Output of a DFT surrogate for materials that may not exist

ML-r²SCAN+rVV10 run on silver antimonide (Ag3Sb) (Pm-3m) finished: states at Fermi level = 0.296 per eV per atom
ML-r2SCAN run on nickel palladium germanide (Ni15PdGe4) (P4/mmm) finished: states at Fermi level = 0.75 per eV per atom
ML-r2SCAN run on Al4Ni6ScTi6Zn5 (P2/m) finished: states at Fermi level = 0.423 per eV per atom
ML-r2SCAN run on barium iridium antimonide (BaIr4Sb12) (Im-3) finished: states at Fermi level = 0.399 per eV per atom